# Estimates from a network trained on simulations (not first-principles results)

ML-DFT-HSE06 run on Gd6SnTe5 (No. 12) finished: predicted VBM–CBM gap = 0.0 eV
ML-DFT-HSE06 run on Mn2V3Co2Ge3 (No. 216) finished: predicted VBM–CBM gap = 0.0 eV
ML-DFT-HSE06 run on Cs8GaSb3P3 (No. 2) finished: predicted VBM–CBM gap = 0.8 eV
ML-DFT-HSE06 run on Rb4Y6Hf5Cu3O24 (No. 2) finished: predicted VBM–CBM gap = 3.5 eV
ML-DFT-HSE06 run on Mg8Mo3O16(SO4) (No. 6) finished: predicted VBM–CBM gap = 5.2 eV
ML-G0W0 with spin-orbit coupling run on Ca3PbSeS3 (No. 123) finished: predicted VBM–CBM gap = 1.3 eV
ML-DFT-HSE06 run on RbPCl4 (No. 12) finished: predicted VBM–CBM gap = 4.4 eV
ML-DFT-HSE06 run on In2WO6 (P-4) finished: predicted VBM–CBM gap = 3.7 eV
ML-DFT-HSE06 run on Ga16H13BN2 (No. 4) finished: predicted VBM–CBM gap = 0.9 eV
ML-DFT-HSE06 run on K2Mg25Br52 (C2/m) finished: predicted VBM–CBM gap = 5.0 eV
ML-DFT-HSE06 run on MgLuO2Cl (Cmcm) finished: predicted VBM–CBM gap = 5.6 eV
ML-DFT-HSE06 run on ScCO3 (Pnma) finished: predicted VBM–CBM gap = 4.9 eV
ML-DFT-HSE06 run on Ba2OBrF (No. 156) finished: predicted VBM–CBM gap = 4.5 eV
ML-DFT-HSE06 run on C16H24CoP2O14S2 (No. 2) finished: predicted VBM–CBM gap = 3.6 eV
ML-DFT-HSE06 run on Nb3SeIBr6 (No. 14) finished: predicted VBM–CBM gap = 1.3 eV
ML-QSGW run on Na2GeO3 (sodium germanate) (No. 36) finished: predicted VBM–CBM gap = 8.1 eV